Estimates, from a fitted model

Each compound, then its ML-estimated Debye characteristic temperature [K]
La3Ce2Mg8Ni2Ir4 is 220
Gd3C2F17 is 280
SrBi2O4 is 200
GaS3 is 250
LuAu2 (No. 227) is 220
LiInGe is 310
Na4Sr2LuO8 is 390
Rb2MgF4 is 340
Os0.66Mn0.34 is 410
Cd0.4Cu0.6Br2 is 140
Ni3Ti5 is 370
YTi2Cu4 is 330
Zn3SbS4 is 280
CrGaFe0.21Co1.79 is 400
Fe4P3H4BrO12 is 430
K2.97Cu0.03IrC6N6 is 210
PrMn2In is 250
Ga0.7Sn0.3Pd is 260
Ni2Te2Pd is 230
Dy6ZnSb15 is 220
LuGePd2 is 240
Fe3Ge2 is 370
YCuAu2 (P4/nmm) is 200
Hf3Ga is 260
Al2PrTl2 is 190
NbGeS2 is 320
Zr3P is 310
CoSn2F6 is 230
Mo0.95S0.05 is 410
FeSe0.8667S0.0963 is 220
Bi1.81Pb0.19Pd is 160
V0.59Nb0.41 is 310